Values estimated by a neural network (not calculations)

We ran ML-r²SCAN shifted to the HSE06 gap on SnMg3SrN4 (space group I41/a) and found that its estimated excess of the optical onset over the energy gap is 0.069 eV.

We ran ML-r²SCAN shifted to the HSE06 gap on AuSbOSe (space group P21) and found that its estimated excess of the optical onset over the energy gap is 0.211 eV.

We ran ML-r²SCAN+U shifted to the HSE06 gap on AlCrAcO6 (space group P312) and found that its estimated excess of the optical onset over the energy gap is 0.188 eV.

We ran ML-r²SCAN+rVV10 shifted to the HSE06 gap on C5H7N3As (space group P21/c) and found that its estimated excess of the optical onset over the energy gap is 0.067 eV.